## Na2Mg(PO4)F [Pbcn]
ML-r2SCAN meta-GGA results
predicted E_g (direct): 5.7 eV

## K2Na6ThTe6 [R-3]
ML-HSE06 hybrid DFT results
predicted E_g (direct): 3.1 eV

## AgGaCr4Se8 [P3]
ML-HSE06 hybrid DFT results
predicted E_g (direct): 1.2 eV

## Rb3AuI6 [P2_1/c]
ML-HSE06 hybrid DFT results
predicted E_g (direct): 1.4 eV

## SrNi2Sn2O7 [I4/mmm]
ML-HSE06 hybrid DFT results
predicted E_g (direct): 3.4 eV

## Y3Al2InFe2O12 [P-1]
ML-r2SCAN+U results
predicted E_g (direct): 2.8 eV

## Se4H11SrO4 [Pca2_1]
ML-r2SCAN+rVV10 results
predicted E_g (direct): 3.0 eV

## YPtTeO6 [P-31c]
ML-r2SCAN meta-GGA results
predicted E_g (direct): 0.7 eV

## Na2TlF3 [Pmc2_1]
ML-r2SCAN+rVV10 results
predicted E_g (direct): 4.0 eV

## Li3GaAl2O6 [C2/m]
ML-HSE06 hybrid DFT results
predicted E_g (direct): 7.4 eV

## KAgCuP2O7 [P2_1/c]
ML-r2SCAN+U results
predicted E_g (direct): 1.9 eV

## Ba2BiTaO6 [C2/m]
ML-r2SCAN meta-GGA results
predicted E_g (direct): 2.9 eV

## RbLuF4 [I41/amd]
ML-r2SCAN meta-GGA results
predicted E_g (direct): 7.2 eV

## BaLaScZrO6 [Pmc2_1]
ML-HSE06 hybrid DFT results
predicted E_g (direct): 5.4 eV

## Ti8Co15Os7O45 [R3]
ML-r2SCAN+U+rVV10 results
predicted E_g (direct): 1.1 eV

## Rb3TlW2S8 [P-3m1]
ML-r2SCAN+rVV10 results
predicted E_g (direct): 2.2 eV

## Cs2NaAlAs2 [P-4m2]
ML-HSE06 hybrid DFT results
predicted E_g (direct): 1.7 eV

## SrCaMnF6 [P312]
ML-HSE06 hybrid DFT results
predicted E_g (direct): 5.4 eV

## Cs2K4CdP2Se [R-3m]
ML-r2SCAN meta-GGA results
predicted E_g (direct): 1.3 eV

## BaHfWO6 [P312]
ML-HSE06 hybrid DFT results
predicted E_g (direct): 4.9 eV

## KSnBi [I-42d]
ML-r2SCAN meta-GGA results
predicted E_g (direct): 0.7 eV

## Sr3GaSbO7 [I4mm]
ML-HSE06 hybrid DFT results
predicted E_g (direct): 3.4 eV

## RaBe2Ge3O9 [P-1]
ML-HSE06 hybrid DFT results
predicted E_g (direct): 5.6 eV

## CdLa2O4 [Fd-3m]
ML-HSE06 hybrid DFT results
predicted E_g (direct): 3.6 eV

## MgZn4Ga3As3O17 [R3m]
ML-r2SCAN meta-GGA results
predicted E_g (direct): 2.3 eV

## KAgCrO4 [Pna2_1]
ML-HSE06 hybrid DFT results
predicted E_g (direct): 3.2 eV

## ordered LiBaAs0.5P0.5 [P-6m2]
ML-HSE06 hybrid DFT results
predicted E_g (direct): 1.5 eV

## Ta4Ag12Te11Se5 [Cm]
ML-r2SCAN meta-GGA results
predicted E_g (direct): 1.5 eV

## Ce3AgGeS7 [P6_3]
ML-r2SCAN meta-GGA results
predicted E_g (direct): 0.8 eV

## Ga3Fe(CN)6 [P-31m]
ML-r2SCAN meta-GGA results
predicted E_g (direct): 0.7 eV

## Ni2Si3O8 [R-3m]
ML-r2SCAN+U results
predicted E_g (direct): 3.8 eV

## BaMg2Se3 [Cmcm]
ML-HSE06 hybrid DFT results
predicted E_g (direct): 2.9 eV